Estimates from a network trained on simulations

Calculations on monoclinic MgZrO3 (space group P21) with ML-r²SCAN yield a DOS effective mass md* of the conduction band of 5.7 m_e.

Calculations on orthorhombic Mg3Tl3Pd2PtF15 (space group Imma) with ML-r²SCAN yield a DOS effective mass md* of the conduction band of 5.6 m_e.

With ML-r²SCAN+U, we obtain for tetragonal VGeRhO6 (space group P42nm) a DOS effective mass md* of the conduction band of 3.1 m_e.

With ML-r²SCAN+rVV10, we obtain for monoclinic ordered Ba2Sr2.5Ca0.5AlS7 (space group Cc) a DOS effective mass md* of the conduction band of 3.5 m_e.

With ML-r²SCAN, we obtain for monoclinic AgYScNbO6 (space group C2/m) a DOS effective mass md* of the conduction band of 1.95 m_e.

Calculations on orthorhombic SrAlH5 (space group Pna21) with ML-r²SCAN yield a DOS effective mass md* of the conduction band of 1.20 m_e.

With ML-r²SCAN+U, we obtain for triclinic Al3VO6 (space group P-1) a DOS effective mass md* of the conduction band of 14.0 m_e.

Calculations on monoclinic ZrPoS4 (space group P2/m) with ML-r²SCAN+rVV10 yield a DOS effective mass md* of the conduction band of 1.24 m_e.

With ML-r²SCAN+rVV10, we obtain for orthorhombic La2Sn2O5 (space group Pnma) a DOS effective mass md* of the conduction band of 1.12 m_e.

With ML-r²SCAN+rVV10, we obtain for triclinic Al12H22N2O2Se2 (space group P-1) a DOS effective mass md* of the conduction band of 0.97 m_e.

With ML-r²SCAN, we obtain for BaB3O4(OH)3 (space group P21/c) a DOS effective mass md* of the conduction band of 0.59 m_e.

Calculations on monoclinic C8H8OCr (space group P21/c) with ML-r²SCAN+rVV10 yield a DOS effective mass md* of the conduction band of 7.7 m_e.

With ML-r²SCAN, we obtain for cubic BaSrBiAsO6 (space group F-43m) a DOS effective mass md* of the conduction band of 0.50 m_e.

Calculations on monoclinic Cs2ZnAsH (space group P21/m) with ML-r²SCAN+rVV10 yield a DOS effective mass md* of the conduction band of 1.01 m_e.

Calculations on triclinic CsTlCo2Cl8 (space group P-1) with ML-r²SCAN+U+rVV10 yield a DOS effective mass md* of the conduction band of 13.4 m_e.

With ML-r²SCAN, we obtain for monoclinic PbBi2O4 (space group P21) a DOS effective mass md* of the conduction band of 1.10 m_e.

With ML-r²SCAN+rVV10, we obtain for MgSbAsCl6F6 (space group P-1) a DOS effective mass md* of the conduction band of 1.44 m_e.

Calculations on orthorhombic Ca3C3Se (space group Cmmm) with ML-r²SCAN yield a DOS effective mass md* of the conduction band of 1.35 m_e.

Calculations on monoclinic InMoO4F (space group C2/m) with ML-r²SCAN yield a DOS effective mass md* of the conduction band of 5.8 m_e.

Calculations on orthorhombic La3CeO4Br4 (space group Pmm2) with ML-r²SCAN+U yield a DOS effective mass md* of the conduction band of 2.04 m_e.

Calculations on monoclinic SbSnF5 (space group Cm) with ML-r²SCAN yield a DOS effective mass md* of the conduction band of 1.74 m_e.

With ML-r²SCAN+rVV10, we obtain for monoclinic C6H4ClN3 (space group P21/c) a DOS effective mass md* of the conduction band of 6.4 m_e.

Calculations on monoclinic C14H10CoN2O5 (space group P2/c) with ML-r²SCAN+rVV10 yield a DOS effective mass md* of the conduction band of 6.7 m_e.

With ML-r²SCAN+U, we obtain for cubic K2AgCo(NO2)6 (space group Fm-3) a DOS effective mass md* of the conduction band of 9.5 m_e.

With ML-r²SCAN, we obtain for tetragonal TlIO4 (space group I41/a) a DOS effective mass md* of the conduction band of 0.96 m_e.

With ML-r²SCAN, we obtain for rhombohedral RbTl2In3F12 (space group R-3m) a DOS effective mass md* of the conduction band of 1.02 m_e.

With ML-r²SCAN+U+rVV10, we obtain for orthorhombic ordered Rb0.6Na0.4MnInCl4 (space group P212121) a DOS effective mass md* of the conduction band of 3.8 m_e.

Calculations on CaHf4N6 (space group Cmcm) with ML-r²SCAN yield a DOS effective mass md* of the conduction band of 1.00 m_e.

With ML-r²SCAN+rVV10, we obtain for orthorhombic Cs5TaO4F2 (space group Amm2) a DOS effective mass md* of the conduction band of 0.49 m_e.

With ML-r²SCAN, we obtain for K2ZnGeF8 (space group P2/m) a DOS effective mass md* of the conduction band of 0.65 m_e.

With ML-r²SCAN, we obtain for orthorhombic Ba2HfH8 (space group Pnma) a DOS effective mass md* of the conduction band of 3.3 m_e.

With ML-r²SCAN, we obtain for KRaCaCdAgO4 (space group C2/m) a DOS effective mass md* of the conduction band of 0.59 m_e.